Estimates for ideal, clean interfaces

estimated r2SCAN+rVV10 predicts that the Zr(10-11)/AlInP₂(112) [zincblende (110)] interface (remark: this method failed a lab check: work of separation) has an interface separation energy of 2.7 J/m2.